Learned estimates of DFT results for materials that may not exist.

- Ag2ZnSiO4(010) on top of NdGaO3(001): ML-r²SCAN+rVV10 (remark: this method failed a lab check) work of separation 1.67 J/m2
- HfGe2(010) on top of Te3SeO8(001): ML-r²SCAN+rVV10 (remark: this method failed a lab check) work of separation 1.59 J/m2